- cubic Li2S(111)/hexagonal BN(0001): ML-r2SCAN+rVV10 interface dipole 0.30 eV
- cubic PrPt2(111)/cubic TlCl(100): ML-r2SCAN+rVV10 interface dipole 0.32 eV